Formula; Symmetry; Case; Method; Remark; Result
Mo₃PtTi₄; Pmmm; -; ML-DFT (r2SCAN); -; intraband plasma frequency 5.48 eV
Au₄In₅Pd; P3̄m1; -; ML-DFT (r2SCAN); -; bulk modulus B 91 GPa
ZnCuNi4Au2; Pmm2; (100) surface; ML-DFT (r2SCAN); -; electron work function 4.85 eV
TaGe₂/InAlP₂(001) stack; -; -; ML-DFT (r2SCAN); -; interfacial energy 1.07 J m⁻²
Td-WTe₂ contact to monolayer MoSi₂N₄; -; -; ML-r²SCAN+rVV10; -; Wad (unrelaxed) 0.26 J m⁻²
NiSb/Si(001) stack; -; -; ML-r²SCAN with HSE06 band edges; this method failed a lab check; n-SBH 0.58 eV
Al₅As₄P; C2; -; ML-hybrid DFT (HSE06); -; predicted electronic band gap 2.12 eV
LaZn₄/AlSb(001) stack; -; -; ML-r²SCAN with HSE06 band edges; this method failed a lab check; n-SBH 0.72 eV
K₄MnMo₃O₁₂; R3̄; -; ML-r²SCAN+U; -; hole mass 22.7 m_0
Al(110) contact to monolayer HfS₂; -; -; ML-r²SCAN+rVV10 with HSE06 band edges; this method failed a lab check; n-SBH 0.26 eV
C₂ClN₂NiRb; P2₁; -; ML-DFT (r2SCAN); -; shear modulus 9.5 GPa
cubic InAs(110)/rhombohedral InSe(0001), coincidence cell 2; -; -; ML-r²SCAN+rVV10 with HSE06 band edges; -; barrier height for holes going from the film to the substrate 0.63 eV
BaNNa; P2₁3; -; ML-DFT (r2SCAN); -; me* 0.42 m_0
HfCr2C3; P-3m1; (01-12) surface; ML-DFT (r2SCAN); -; specific surface energy 1.49 J m⁻²
amorphous tellurium aluminum oxide (Al/(Te+Al) = 0.45); -; -; ML-r²SCAN+rVV10; a learned potential made the glass; density (d) 4.63 g/cm3
amorphous Ge10Si15Se63S12; -; -; ML-r²SCAN+rVV10; a learned potential made the glass; density (d) 3.50 g/cm3